Estimated by a model fitted to DFT

## film of Ni3P(100) [I-4] on PbS(100) [Fm-3m]
surrogate r²SCAN+rVV10 results
remark: this method failed a lab check: work of separation
ideal work of separation (W_sep): 1.59 J m⁻²

## film of CoPt(001) [P4/mmm] on TaIr3(111) [Pm-3m]
surrogate r²SCAN+rVV10 results
ideal work of separation (W_sep): 4.83 J m⁻²

## CuPd(110)/rock salt-type HfN(001) interface
surrogate r²SCAN+rVV10 results
remark: this method has passed no lab check, and failed one on pairs that react
separation work: 3.38 J m⁻²

## film of Co2MnGa(110) [Fm-3m] on CsPbF3(110) [Pm-3m]
surrogate r²SCAN+rVV10 results
remark: this method failed a lab check: work of separation
ideal work of separation (W_sep): 0.93 J m⁻²

## Pnma PdGe(101) on Pmc21 InGaN2(110) [wurtzite (10-10)]
surrogate r²SCAN+rVV10 results
remark: this method failed a lab check: work of separation
ideal work of separation (W_sep): 1.89 J m⁻²

## P63/mmc Co(0001) on I-42d CuPN2(110)
surrogate r²SCAN+rVV10 results
remark: this method failed a lab check: work of separation
ideal work of separation (W_sep): 2.46 J m⁻²

## film of Ti2InN(10-10) [P63/mmc] on Pt(100) [Fm-3m]
surrogate r²SCAN+rVV10 results
ideal work of separation (W_sep): 3.41 J m⁻²

## Cu(001)/SiO2(100) (rutile type) interface
surrogate r²SCAN+rVV10 results
remark: this method failed a lab check: a work of adhesion's change between two substrates
separation work: 0.46 J m⁻²

## film of TaP(101) [I41md] on TaC(100) [Fm-3m]
surrogate r²SCAN+rVV10 results
ideal work of separation (W_sep): 2.24 J m⁻²

## P-6m2 TaN(10-10) on P6/mmm YSi2(10-10)
surrogate r²SCAN+rVV10 results
ideal work of separation (W_sep): 1.49 J m⁻²

## film of Ni5Ge3(110) [C2] on Pd4S(100) [P-421c]
surrogate r²SCAN+rVV10 results
ideal work of separation (W_sep): 3.51 J m⁻²

## Pnma Co2Si(001) on Pm-3m YbHg(100)
surrogate r²SCAN+rVV10 results
ideal work of separation (W_sep): 3.19 J m⁻²